Estimated by a model fitted to DFT

{"compound": "R3̄m B₁₃C₂ (011̄2) on Im3̄m Ta (110)", "method": "ML-estimated r2SCAN+rVV10", "work of separation [J m-2]": 5.08}